Neural-network predictions for materials that may not exist (not calculations).

Ca8Cd3Ga15Pt10 (space group Cm)
functional: ML-r2SCAN
reflectance (450 nm): 51.5 %

titanium niobium carbide Ti<sub>4</sub>Nb<sub>2</sub>C<sub>5</sub> (space group C2/m)
functional: ML-r2SCAN
reflectance (450 nm): 45.0 %

BaZnCu2Ge2 (space group P-3m1)
functional: ML-r2SCAN
reflectance (450 nm): 47.3 %

Ta12InAl3 (space group Pmmm)
functional: ML-r2SCAN
reflectance (450 nm): 54.1 %

intermetallic CaLaAl (space group Cmcm)
functional: ML-r2SCAN
reflectance (450 nm): 54.4 %

Sn5PbN4 (space group I4/mmm)
functional: ML-r²SCAN+rVV10
reflectance (450 nm): 49.2 %

Co2Ni9Ir (space group P4/mmm)
functional: ML-r2SCAN
reflectance (450 nm): 66.7 %

TiPt4FeAl2 (space group P31m)
functional: ML-r2SCAN
reflectance (450 nm): 51.7 %